# Properties predicted by machine learning for real and hypothetical materials (not calculations)

With ML-HSE06 hybrid DFT, we obtain for arsenic-antimony-selenium glass (21 at.% As, 23 at.% Sb and 56 at.% Se) (remark: a learned potential made the glass) a predicted bandgap without tail states of 1.94 eV. Calculations on amorphous Ge11Si14Se75 with ML-r2SCAN+D3 (remark: a learned potential made the glass) yield a predicted bandgap without tail states of 1.89 eV.